ML estimates for materials that may not exist

Compound, Symmetry, Functional, Result
ZrCr2 on β-Ga2O3(100), -, ML-r²SCAN, interface energy -2.44 J/m²
Ca2AlGaSe2S3, P21/c, ML-r²SCAN, bulk modulus 38.3 GPa